Surrogate-model predictions for possibly hypothetical materials (not calculations).

Q: What does ML-r2SCAN give for Ra16Te9Se4S3 (space group P4/nnc, no. 126)?
A: The r2SCAN gap without the coupling is 2.03 eV.

Task: estimate the ML-r2SCAN result for ScAlSiO5 (space group P-1, no. 2).
Answer: r2SCAN gap without the coupling 5.08 eV